Machine-learning estimates, not calculations

Crystal, Theory, Interface separation energy [J m⁻²]
Sr2Nb2O7(010)/cubic PbTiO3(100) interface, ML-estimated r2SCAN+rVV10, 1.32
Fm-3m Cu(110) on P63/mmc Pt2B(10-10), ML-estimated r2SCAN+rVV10, 3.06
Co2FeAl(111)/Zr(0001) interface, ML-estimated r2SCAN+rVV10, 4.66
Im-3m Li(110) on Fm-3m Rh2P(110), ML-estimated r2SCAN+rVV10, 2.61
MgAu(111)/VIr3(111) interface, ML-estimated r2SCAN+rVV10, 2.94
Ca4Bi2O(001)/BaGeF6(01-12) interface, ML-estimated r2SCAN+rVV10, 0.64
GaS(0001)/Cs2GeF6(111) interface, ML-estimated r2SCAN+rVV10, 0.17
NbAs(001)/ScS(100) interface, ML-estimated r2SCAN+rVV10, 2.22